# Properties predicted by machine learning for real and hypothetical materials

At the ML-r2SCAN+U level, rhombohedral CaVSn(SbO4)3 (space group R3c, #161) (calculated at 300 K) shows a frequency below which phonons contribute 50% of κL of 67.7 cm⁻¹.
According to ML-DD-RSH-CAM, the Nb_{W} defect in triclinic Li2W2O7 (lithium ditungstate) (space group P-1, #2) (remark: further charges may be stable) has a (+/0) level's depth below the conduction band minimum of 4.44 eV.
According to ML-r2SCAN+rVV10, CeLaH2Br4 (space group P-6m2) has a crystal binding energy relative to isolated atoms of 4.23 eV atom⁻¹.
At the ML-r2SCAN+rVV10 level, a P-62m Pd2Si(0001)/Pm-3m MgAg(100) junction shows a contact potential difference (CPD) of 0.67 eV.